N16 Ti7 V1 Zr8 (P-1) / ML-r²SCAN / maximum on-site magnetic moment: 1.68 μ_B